Estimated by a model fitted to DFT

{"formula": "Ti5Te4(110) grown on ZrPtGe(100)", "xc": "estimated r²SCAN+rVV10", "work of separation [J/m²]": 2}
{"formula": "TiW(110) [bcc (110)] grown on YRh2(111)", "xc": "estimated r²SCAN+rVV10", "work of separation [J/m²]": 3.6}